Machine-learning estimates, not calculations

## NaNO3(0001) on a SiO2(101) (I-42d) substrate
ML-estimated r2SCAN+rVV10 results
interface separation energy: 1.64 J m⁻²

## Ir(110) on an Y4C5(010) substrate
ML-estimated r2SCAN+rVV10 results
interface separation energy: 5.13 J m⁻²

## Pd2Ge(11-21) on a GaSb(110) substrate
ML-estimated r2SCAN+rVV10 results
remark: this method failed a lab check: work of separation
interface separation energy: 1.3 J m⁻²

## α-cristobalite-structured SiO2(101)–La(111) interface
ML-estimated r2SCAN+rVV10 results
remark: this method failed a lab check: a work of adhesion's change between two substrates
work of interfacial separation per unit area: 0.34 J m⁻²

## NdMg2(100) on a Si(100) substrate
ML-estimated r2SCAN+rVV10 results
remark: this method failed a lab check: work of separation
interface separation energy: 2.71 J m⁻²

## ThN(111) on a TaSe3(001) substrate
ML-estimated r2SCAN+rVV10 results
interface separation energy: 2.84 J m⁻²

## P6/mmm ZrB2(10-11) on Cmcm CaTi2O4(021)
ML-estimated r2SCAN+rVV10 results
interface separation energy: 2.74 J m⁻²

## ZrSi2(021) on a TlBr(110) substrate
ML-estimated r2SCAN+rVV10 results
remark: this method failed a lab check: work of separation
interface separation energy: 0.54 J m⁻²

## corundum-structured In2O3(0001)–La(111) interface
ML-estimated r2SCAN+rVV10 results
remark: this method failed a lab check: a work of adhesion's change between two substrates
work of interfacial separation per unit area: 3.14 J m⁻²

## MgNb2O6(100) on a MgTi2O5(001) substrate
ML-estimated r2SCAN+rVV10 results
interface separation energy: 1.69 J m⁻²

## NiSi(111) on a MgAl2C2(0001) substrate
ML-estimated r2SCAN+rVV10 results
remark: this method failed a lab check: work of separation
interface separation energy: 2.49 J m⁻²

## ThRh3(111) on a hexagonal Co(0001) substrate
ML-estimated r2SCAN+rVV10 results
interface separation energy: 3.74 J m⁻²

## TaB(001) on a LuMg(100) substrate
ML-estimated r2SCAN+rVV10 results
interface separation energy: 3.15 J m⁻²

## KO(110) on a Nb2O5(001) substrate
ML-estimated r2SCAN+rVV10 results
interface separation energy: 1.37 J m⁻²

## P-62m TaN(10-11) on P6/mmm TiB2(10-12)
ML-estimated r2SCAN+rVV10 results
interface separation energy: 3.37 J m⁻²

## ScGe2(010) on a Na3AgO2(001) substrate
ML-estimated r2SCAN+rVV10 results
remark: this method failed a lab check: work of separation
interface separation energy: 1.6 J m⁻²

## Y2BiO2(103) on a SrAl4O7(100) substrate
ML-estimated r2SCAN+rVV10 results
remark: this method failed a lab check: work of separation
interface separation energy: 0.99 J m⁻²

## Hf2Ge(112) on an Ir2P(100) substrate
ML-estimated r2SCAN+rVV10 results
interface separation energy: 5.13 J m⁻²

## In(101) on a Ta4N5(100) substrate
ML-estimated r2SCAN+rVV10 results
interface separation energy: 1.65 J m⁻²

## In(101) on a Zr2Ni(110) substrate
ML-estimated r2SCAN+rVV10 results
interface separation energy: 2.9 J m⁻²

## Fe2O3(0001) on a SiO2(101) (P41212) substrate
ML-estimated r2SCAN+rVV10 results
interface separation energy: 2.21 J m⁻²

## HoTl(100) on a NbB(111) substrate
ML-estimated r2SCAN+rVV10 results
interface separation energy: 3.46 J m⁻²

## WTe2(001) on a δ-NbN(100) substrate
ML-estimated r2SCAN+rVV10 results
interface separation energy: 1.03 J m⁻²

## CaCN2(11-20) on a Ca3PN(110) substrate
ML-estimated r2SCAN+rVV10 results
interface separation energy: 0.88 J m⁻²